Estimates, from a fitted model

For each compound: ML-estimated volume per atom [Å^3]; ML-estimated bulk modulus B [gigapascals]; ML-estimated coefficient of thermal conductivity [W/(m K)]; ML-estimated Debye temperature θ_D [kelvin]
H₁₀TeC₂S₃N₂O, 12.41 12.1 1.43 225
P1 Pd1 Yb1, 17.37 119 6.0 236
Cr1 P3 Sr3, 25.5 52 1.81 289
Ca4 La3 Na1 O9, 15.20 101 1.84 437
RbIn2Au3, 23.9 59 21.1 153
B1 Ir4 Pt8, 14.16 310 37.0 271
Na1 O6 Sn2 V3, 12.61 115 4.85 400
O3 Sc1 Se3 Tm3, 18.44 91 2.44 276
LiCaGa3N4, 11.72 134 5.1 547
C14 Cr1 I3 O14 Re4, 19.11 17.6 3.79 201
Rb2HfAs2O8, 16.49 50 1.92 320
Cu10Sn4Br3 (Cmc21), 18.20 62 19.4 213
B4 Ca2 H2 O9, 9.60 74 3.26 541
B6 La1 Pt1, 10.79 189 33.7 555
Eu1 Ir3 Pt1, 17.33 197 18.5 243
BiSb3Pb3O12, 14.46 94 1.44 315
Ba3 O9 V2 Yb1, 15.43 95 2.22 358
K9InAs4S16, 28.2 16.8 0.90 198
Bi6As9C20Se4S10Cl65, 25.6 11.4 0.80 150
Bi1 Gd1 O9 W2, 13.88 100 1.47 311
As₆H₁₆Pb₃C₂₅, 14.28 12.4 2.94 197
monoclinic Ba1 Bi2 O7 Zn2 (C2/m, no. 12), 14.27 103 1.37 312
H6 O7 P2 Sr1, 10.98 33.7 1.87 360
Ho3Pd2O9, 11.69 184 3.37 415
SrPrGe2Se6, 26.4 43.2 0.66 213
Nd4 O17 Sb4 Ta2, 14.62 101 1.11 351
In3Si2Br5O6, 21.2 30.6 2.17 222
Ag2 Ga2 Se6 Si1, 23.9 42.7 0.51 207
Rb0.4Na0.6NbO3, 12.95 119 2.21 445
Dy2 O13 S2 Te2, 13.93 49.5 1.28 294
tetragonal Ca2 Co1 Cu2 O2 Se2 (I4/mmm, no. 139), 15.57 74 2.18 257
B2 Na2 S10 Tm2 W1, 20.5 43.2 1.16 248